Machine-learning estimates, not calculations

At the ML-predicted HSE level, Br on O's site next to F on O's site in α-quartz SiO2 in P3221 (remark: shallow levels aren't counted) shows a transition level ε(0/−2) measured from the VBM of 6.86 eV.
At the ML-predicted HSE level, the Al_{C}-Y_{Si} complex in 4H-carborundum (remark: shallow levels aren't counted) shows a transition level ε(+3/+2) measured from the VBM of 0.21 eV.
According to ML-HSE, the Ba_{Ga}-Si_{Ga} complex in GaN (gallium(III) nitride) (remark: shallow levels aren't counted) has a transition level ε(+2/+1) measured from the VBM of 0.18 eV.
According to ML-HSE, the Si_{Hf}-Coᵢ complex in ferroelectric orthorhombic hafnium dioxide (remark: shallow levels aren't counted) has a transition level ε(+4/+3) measured from the VBM of 0.37 eV.
At the ML-estimated HSE level, Hf on Al's site next to Hf on Al's site in zinc-blende AlAs in F-43m (remark: shallow levels aren't counted) shows a transition level ε(+2/+1) measured from the VBM of 1.48 eV.
At the surrogate HSE level, the C_{Al}-Si_{O} complex in sapphire (aluminium oxide) (remark: shallow levels aren't counted) shows a transition level ε(−3/−4) measured from the VBM of 7.45 eV.
According to ML-HSE, the Be_{In}-v_{O} complex in bixbyite indium sesquioxide in Ia-3, no. 206 (remark: shallow levels aren't counted) has a transition level ε(+2/+1) measured from the VBM of 0.52 eV.
At the estimated HSE level, the Al_{Y}-Fe_{Y} complex in cubic yttrium(III) oxide (remark: shallow levels aren't counted) shows a transition level ε(+1/0) measured from the VBM of 1.18 eV.